crystal; method; remark; conduction band step from β-Al₁.₂₅In₀.₅Ga₀.₂₅O₃ to β-In₀.₂₅Ga₁.₇₅O₃ [eV]
β-Al₁.₂₅In₀.₅Ga₀.₂₅O₃/β-(InₓGa₁₋ₓ)₂O₃ (x = 0.125) heterostructure grown on β-AlGaO₃(001); an ML model of a dielectric-dependent hybrid + spin-orbit coupling; this method failed a lab check; -0.6